Machine-learning estimates for known or invented materials.

| compound | method | remark | W_sep [J m-2] |
|---|---|---|---|
| bcc lithium(100)/chalcopyrite zinc tin antimonide (110) junction | ML-r2SCAN+rVV10 | this method failed a lab check | 1.62 |
| tetragonal dysprosium oxytelluride (102)/rhombohedral GST124(0001) junction | ML-r2SCAN+rVV10 | this method failed a lab check | 0.45 |
| tetragonal zirconium silicon sulfide (001)/trigonal BaMg2Bi2(0001) junction | ML-r2SCAN+rVV10 | this method failed a lab check | 0.54 |
| tetragonal magnesium silicon arsenide (110)/hexagonal nickel nitride (0001) junction | ML-r2SCAN+rVV10 | this method failed a lab check | 2.64 |
| trigonal lanthanum oxide (0001)/tetragonal Ba2ZnN2(001) junction | ML-r2SCAN+rVV10 | this method failed a lab check | 0.62 |
| monoclinic zirconium tritelluride (001)/fluorite-type nickel disilicide (110) junction | ML-r2SCAN+rVV10 | this method failed a lab check | 0.60 |
| Fm-3m VN(100) on Pnma Ni2Ge(100) | ML-r2SCAN+rVV10 | this method failed a lab check | 2.37 |
| cubic strontium titanate (110)/CsCl-type NdCd(100) junction | ML-r2SCAN+rVV10 | this method failed a lab check | 2.38 |
| monoclinic bismuth oxide (010)/cubic germanium(100) junction | ML-r2SCAN+rVV10 | this method failed a lab check | 0.92 |
| cubic strontium fluoride (111)/orthorhombic indium phosphate (010) junction | ML-r2SCAN+rVV10 | this method failed a lab check | 0.74 |
| I4/mmm TiH2(101) on P-3m1 PtSe2(0001) | ML-r2SCAN+rVV10 | this method failed a lab check | 0.85 |
| Amm2 La4O4Se3(100) on P63/mmc Tc(0001) | ML-r2SCAN+rVV10 | this method failed a lab check | 1.80 |